Estimates for ideal, clean interfaces

PtIn2(111) [Fm-3m] covered by YGe3(010) [Cmcm]; ML-estimated r2SCAN+rVV10; interface separation energy 2.12 J/m²
I41/a BaWO4(001) on Ibam SiS2(110); ML-estimated r2SCAN+rVV10; interface separation energy 0.23 J/m²
Cd(0001)–ZnGa2O4(001) interface; ML-estimated r2SCAN+rVV10 (remark: this method failed a lab check: a work of adhesion's change between two substrates); work of interfacial separation per unit area 0.86 J/m²
ScAuSn(110) [F-43m] covered by Ag3PS4(100) [Pmn21]; ML-estimated r2SCAN+rVV10; interface separation energy 1.52 J/m²
KLaTe2(01-12) [R-3m] covered by Pd2Si(11-21) [P-62m]; ML-estimated r2SCAN+rVV10 (remark: this method failed a lab check: work of separation); interface separation energy 0.93 J/m²
Pnma LaYO3(100) on P-4m2 InGaAs2(100) [zincblende (110)]; ML-estimated r2SCAN+rVV10; interface separation energy 1.41 J/m²
F-43m Li2AgSb(110) on F-43m ScPtSb(110); ML-estimated r2SCAN+rVV10; interface separation energy 2.02 J/m²
Fe3Al(110) [Fm-3m] covered by ZrB2(10-11) [P6/mmm]; ML-estimated r2SCAN+rVV10; interface separation energy 3.91 J/m²
Co2Si(001) [Pnma] covered by Ti2AlN(0001) [P63/mmc]; ML-estimated r2SCAN+rVV10; interface separation energy 4.93 J/m²
InF3(0001) [R-3c] covered by FeNi3(111) [Pm-3m]; ML-estimated r2SCAN+rVV10 (remark: this method failed a lab check: work of separation); interface separation energy 1.05 J/m²
B13C2(0001) [R-3m] covered by CuAl2(211) [I4/mcm]; ML-estimated r2SCAN+rVV10; interface separation energy 3.29 J/m²
Ru(10-11) [P63/mmc] covered by CrB4(001) [Pnnm]; ML-estimated r2SCAN+rVV10; interface separation energy 5.15 J/m²
Ni3S2(10-11) [R32] covered by NbRh3(100) [Pm-3m]; ML-estimated r2SCAN+rVV10; interface separation energy 3.41 J/m²
ZnWO4(010) [P2/c] covered by Pt(110) [Fm-3m]; ML-estimated r2SCAN+rVV10 (remark: this method failed a lab check: work of separation); interface separation energy 1.14 J/m²
NbIr3(100) [Pm-3m] covered by Cr3Si(100) [Pm-3n]; ML-estimated r2SCAN+rVV10; interface separation energy 5.22 J/m²
AgMg(110)–SrO(110) interface; ML-estimated r2SCAN+rVV10 (remark: this method failed a lab check: a work of adhesion's change between two substrates); work of interfacial separation per unit area 1.37 J/m²
I41md NbAs(001) on Pm-3m HoRh(110); ML-estimated r2SCAN+rVV10; interface separation energy 3.45 J/m²
Ti(0001)–GaPO4(01−12) interface; ML-estimated r2SCAN+rVV10 (remark: this method failed a lab check: a work of adhesion's change between two substrates); work of interfacial separation per unit area 2.73 J/m²
Sr2Si(001) [Pnma] covered by MgSiN2(010) [Pna21]; ML-estimated r2SCAN+rVV10; interface separation energy 1.12 J/m²
CdSe(11-20) [P63mc] covered by Zr3O(10-11) [R-3c]; ML-estimated r2SCAN+rVV10 (remark: this method failed a lab check: work of separation); interface separation energy 1.98 J/m²
CoSi(100) [P213] covered by Co(111) [Fm-3m]; ML-estimated r2SCAN+rVV10; interface separation energy 4.09 J/m²
BaBr2(100) [Pnma] covered by TaN(10-10) [P-62m]; ML-estimated r2SCAN+rVV10 (remark: this method failed a lab check: work of separation); interface separation energy 1 J/m²
HfB12(110) [Fm-3m] covered by Ta(110) [Im-3m]; ML-estimated r2SCAN+rVV10; interface separation energy 5.83 J/m²
Al2O3(100) [C2/m] covered by Ti3AlC(100) [Pm-3m]; ML-estimated r2SCAN+rVV10 (remark: this method failed a lab check: work of separation); interface separation energy 2.16 J/m²
MnIr(112) [P4/mmm] covered by HfMo2(110) [Fd-3m]; ML-estimated r2SCAN+rVV10; interface separation energy 5.03 J/m²
Pnnm FeAs2(010) on Ima2 Ca2Al2O5(010); ML-estimated r2SCAN+rVV10; interface separation energy 1.06 J/m²
Pb(001)–PdSi(011) interface; ML-estimated r2SCAN+rVV10 (remark: this method has passed no lab check, and failed one on pairs that react); work of interfacial separation per unit area 1.35 J/m²
Pb2ZrTiO6(110) [I4mm] [perovskite (100)] covered by WN(10-10) [P-6m2]; ML-estimated r2SCAN+rVV10 (remark: this method failed a lab check: work of separation); interface separation energy 1.63 J/m²
ZnAs(001) [Pbca] covered by Sr3V2O8(01-12) [R-3m]; ML-estimated r2SCAN+rVV10; interface separation energy 0.76 J/m²
F-43m AgI(100) on Fm-3m K2PtCl6(100); ML-estimated r2SCAN+rVV10; interface separation energy 0.29 J/m²
Mg2Si(110) [Fm-3m] covered by AgInTe2(110) [I-42d]; ML-estimated r2SCAN+rVV10; interface separation energy 1.36 J/m²
TaRuSb(110) [F-43m] covered by HfGe2(010) [Cmcm]; ML-estimated r2SCAN+rVV10 (remark: this method failed a lab check: work of separation); interface separation energy 2.73 J/m²